These calculated values have been blurred a little, so none is exact.

The approximate PBE0 number for the Eb (Mg_Al′ + Y_Al^{×} → (Mg_Al-Y_Al)′, positive = bound) of Mg on Al's site next to Y on Al's site in alpha-Al2O3 (R-3c) is -0.08 eV.
Applied to the P–Ti complex (P_C–Ti_Si) in 4H-SiC, approximate DFT (r2SCAN) gives the transition level ε(+/0) measured from the VBM as 1.96 eV.
This section concerns the Al–N complex (Al_Ge–N_O) in rutile GeO2 (P42/mnm), whose metastable transition level ε(+/0) measured from the VBM in approximate hybrid DFT (HSE06) is 1.1 eV.
The entry for single-layer GaSe supported on TaS2 (remark: this method failed a lab check: a barrier's change between two contacts, against spectra) records the approximate r2SCAN+rVV10 with HSE06 band edges Schottky barrier height for holes as 0.53 eV.
The table lists the approximate DFT (r2SCAN) work of separation W_sep without relaxation for crystalline Zr3Nb on amorphous Al2O3 (remark: a learned potential made the glass) as 3.49 J m-2.
At the approximate r2SCAN (Ansatz, unrelaxed) level, the energy change on segregation from the bulk for substitutional Al on Si site 3 of plane 4, with 4 Si nearest neighbors, in wide sample 3 of an amorphous Ti0.50Si0.50 contact to Si is -0.70 eV.
Within approximate hybrid DFT (HSE06), the transition level ε(2+/0) measured from the VBM for the vacancy–vacancy complex (V_O–V_Sr) in antiferrodistortive SrTiO3 (remark: sensitive to the host's soft mode; the perfect host can distort, which the reference lacks; the host may rearrange around v_O–v_Sr(+2)) comes to about 0.94 eV.
